Crystal & Symmetry & Case & Method & Activation barrier for hopping [eV] \\
\hline
lanthanum yttrium oxide & Pnma, orthorhombic & $\mathrm{v_{O}}$ migration, ion charge: -2, path: the easiest & ML-r2SCAN on a learned potential's paths & 0.48 \\
La2Pd2Ta & Fdd2 & Pd migration by the interstitial mechanism, path: the easiest & ML-r2SCAN on a learned potential's paths & 0.55 \\
Mg$_5$Mn$_2$O$_8$ & Immm, orthorhombic & $\mathrm{Mg_{i}}$ migration, ion charge: 2, path: the easiest & ML-r2SCAN on a learned potential's paths & 0.89 \\
Nb$_4$MnSi$_3$ & I4/mcm, tetragonal & $\mathrm{v_{Nb}}$ migration, path: the easiest & ML-r2SCAN on a learned potential's paths & 2.00 \\
Zr$_3$TeO$_8$ & P1, triclinic & $\mathrm{Zr_{i}}$ migration, ion charge: 3, path: the easiest & ML-HSE06 on a learned potential's paths & 1.77 \\
Ag2SiS3 & Cmc21 & Ag migration by the interstitial mechanism, charge: 1, path: the easiest & ML-HSE06 on a learned potential's paths & 0.07 \\
CsSrAsO$_3$ & P2$_1$/c, monoclinic & $\mathrm{As_{i}}$ migration, ion charge: 2, path: the easiest & ML-HSE06 on a learned potential's paths & 0.50 \\
Zr$_3$B$_4$N & R-3m, rhombohedral & $\mathrm{v_{N}}$ migration, path: the easiest & ML-r2SCAN on a learned potential's paths & 4.27 \\
C$_3$H$_{16}$N$_2$O$_8$P$_2$ & C2/c, monoclinic & $\mathrm{v_{O}}$ migration, ion charge: -2, path: the easiest & ML-r2SCAN on a learned potential's paths & 1.09 \\
BaGeN$_2$ & Pna2$_1$, orthorhombic & $\mathrm{Ba_{i}}$ migration, ion charge: 2, path: the easiest & ML-r2SCAN on a learned potential's paths & 0.38 \\
MgSr$_3$Ti$_4$O$_{12}$ & I4mm, tetragonal & $\mathrm{v_{O}}$ migration, ion charge: -2, path: the easiest & ML-r2SCAN on a learned potential's paths & 0.55 \\
LaCdAgAu$_7$ & I-43m, cubic & $\mathrm{Au_{i}}$ migration, path: the easiest & ML-r2SCAN on a learned potential's paths & 0.21 \\
sodium yttrium oxide & R-3m, rhombohedral & $\mathrm{v_{O}}$ migration, ion charge: -2, path: the easiest & ML-r2SCAN on a learned potential's paths & 1.27 \\
BaSr3Ti2Ru2O12 & P-1 & Ba migration by the interstitial mechanism, charge: 2, path: the easiest & ML-r2SCAN on a learned potential's paths & 1.11 \\
Ga$_3$B$_2$ & P4/mbm, tetragonal & $\mathrm{v_{Ga}}$ migration, path: the easiest & ML-r2SCAN on a learned potential's paths & 0.51 \\
ScV$_7$N$_8$ & Fm-3m, cubic & $\mathrm{Va_{N}}$ migration, path: the easiest & ML-r2SCAN on a learned potential's paths & 2.57 \\
Y$_2$O(GeN$_2$)$_2$ & C2/c, monoclinic & $\mathrm{v_{O}}$ migration, ion charge: -2, path: the easiest & ML-r2SCAN on a learned potential's paths & 1.46 \\
HgGa2SnAs4 & I-42m & Hg migration by the vacancy mechanism, charge: 2, path: the easiest & ML-r2SCAN+rVV10 on a learned potential's paths & 1.67 \\
TiFe$_2$Ni & P4/mmm, tetragonal & $\mathrm{Fe_{i}}$ migration, path: the easiest & ML-r2SCAN on a learned potential's paths & 0.35 \\
CuCd2InSe4 & I-42m & In migration by the interstitial mechanism, charge: 1, path: the easiest & ML-HSE06 on a learned potential's paths & 0.74 \\
TlSb$_3$S$_5$ & P2$_1$/c, monoclinic & $\mathrm{v_{Tl}}$ migration, ion charge: 2, path: the easiest & ML-HSE06 on a learned potential's paths & 0.88 \\
Nb2Ru5SiGe2 & P4/mbm & Ru migration by the interstitial mechanism, path: the easiest & ML-r2SCAN on a learned potential's paths & 0.59 \\
K$_4$Ti$_3$S$_{14}$ & C2/c, monoclinic & $\mathrm{v_{Ti}}$ migration, ion charge: 2, path: the easiest & ML-HSE06 on a learned potential's paths & 1.45 \\
KHg$_2$O$_2$I & P6$_2$22, hexagonal & $\mathrm{v_{O}}$ migration, ion charge: -2, path: the easiest & ML-HSE06 on a learned potential's paths & 0.69 \\
CoNb$_2$O$_3$ & P4/mmm, tetragonal & $\mathrm{v_{O}}$ migration, ion charge: -2, path: the easiest & ML-r2SCAN+U on a learned potential's paths & 1.81 \\
Co2CO4 & Pnma & Co migration by the vacancy mechanism, charge: 2, path: the easiest & ML-HSE06 on a learned potential's paths & 0.90 \\
Al2SbAs & P-4m2 & As migration by the interstitial mechanism, path: the easiest & ML-HSE06 on a learned potential's paths & 0.89 \\
C$_6$H$_{20}$CoN$_2$O$_{12}$ & P-1, triclinic & $\mathrm{v_{H}}$ migration, ion charge: 2, path: the easiest & ML-r2SCAN on a learned potential's paths & 0.67 \\
LiCaLuMg$_3$N$_4$ & P1, triclinic & $\mathrm{v_{N}}$ migration, ion charge: -3, path: the easiest & ML-r2SCAN on a learned potential's paths & 1.95 \\
yttrium disilicide & P6$_4$22, hexagonal & $\mathrm{Si_{i}}$ migration, path: the easiest & ML-r2SCAN on a learned potential's paths & 0.35 \\
SrPt$_2$S$_3$ & P4$_1$2$_1$2, tetragonal & $\mathrm{Pt_{i}}$ migration, ion charge: 1, path: the easiest & ML-r2SCAN on a learned potential's paths & 0.63 \\
Bi2FeTe4 & C2 & Bi migration by the vacancy mechanism, charge: 2, path: the easiest & ML-r2SCAN+rVV10 on a learned potential's paths & 1.12 \\